Task: estimate the ML-HSE06 result for Hg2Si5O12 (space group I222, no. 23).
Answer: estimated Eg (direct) 4.13 eV

Task: estimate the ML-r2SCAN with spin–orbit coupling result for K2PdSe2 (space group Pm, no. 6).
Answer: conduction-band spin-splitting constant α 0.1432 eV Å

Task: estimate the ML-r2SCAN result for Cs5Bi4PdAu3 (space group C2/c, no. 15).
Answer: energy separation between the two lowest conduction bands 0.16 eV

Task: estimate the ML-r2SCAN result for Ca4MgNb3N8 (space group R-3m, no. 166).
Answer: bulk modulus (K) 185 GPa

Task: estimate the ML-r2SCAN result for Sr9Si2Pd6Pt (space group P4/mmm).
Answer: E 51 GPa

Task: estimate the ML-r2SCAN+rVV10 result for C26H34Sm4O10 (space group P-1, no. 2).
Answer: me* (DOS) 7.3 m₀

Q: What does ML-r2SCAN give for Eu2ErTi3Sb3P (space group R-3m, no. 166) (remark: 4f moments left out)?
A: The highest magnetic moment on any atom is 7.0 Bohr magnetons.

Task: estimate the ML-r2SCAN+rVV10 and r2SCAN result for Co2As5Ir3Se15 (space group P3).
Answer: hole polaron effective mass 0.98 m₀

Q: What does ML-r2SCAN give for Cu5Sn3Ge2W10 (space group F-43m)?
A: The intensity reflection coefficient at 633 nm is 54.9 %.

Task: estimate the ML-r2SCAN result for LaYMn3 (space group Cmcm, no. 63).
Answer: imaginary part of the interband dielectric function at 5 eV 5.61

Task: estimate the ML-r2SCAN+rVV10 result for a film of Pb(001) on N-ended Ta2N(11−21) (ε-Fe2N type).
Answer: interfacial spacing d 1.95 Å

Task: estimate the ML-HSE06 result for CsVSe2 (space group C2/c, no. 15).
Answer: estimated Eg (direct) 1.83 eV

Task: estimate the ML-r2SCAN result for LuYF6 (space group R-3, no. 148).
Answer: SOC-corrected cohesive energy 5.95 eV atom⁻¹

Task: estimate the ML-r2SCAN result for LaCoCa (space group P4/nmm, no. 129).
Answer: saturation magnetic polarisation Js 0.004 T

Q: What does ML-r2SCAN+rVV10 give for KH (space group Cmcm, no. 63)?
A: The estimated slope of Eg versus the natural logarithm of volume is -0.33 eV.

Task: estimate the ML-r2SCAN result for AgP3O8 (space group C2/m).
Answer: B/G ratio 1.76

Task: estimate the ML-r2SCAN result for Mg2Au5Al3 (space group Ibam, no. 72).
Answer: estimated SOC-corrected band gap 0.00 eV

Task: estimate the ML-r2SCAN result for Ti5Os4 (space group R-3, no. 148).
Answer: imaginary part of the interband dielectric function at 1.25 eV 22.3

Q: What does ML-r2SCAN+rVV10 give for Ca3Se2S (space group Immm, no. 71)?
A: The estimated Eg (direct) is 3.05 eV.

Q: What does ML-r2SCAN+rVV10 give for Ba8Hg2AlMoTe12 (space group P1, no. 1)?
A: The highest magnetic moment on any atom is 2.49 Bohr magnetons.

Q: What does ML-r2SCAN give for SrPtIn (space group P-6m2)?
A: The ρ is 8.32 g/cc.

Q: What does ML-r2SCAN+rVV10 shifted to the HSE06 gap give for C13F17ClN4O (space group P-1, no. 2)?
A: The reciprocal dispersive power is 25.8.

Task: estimate the ML-r2SCAN result for Sr2Ca3P4 (space group P21/c, no. 14).
Answer: hole-polaron binding energy Eb 46 meV

Q: What does ML-r2SCAN give for Y5HfPd4 (space group P4/mmm, no. 123)?
A: The cohesive energy is 5.02 eV atom⁻¹.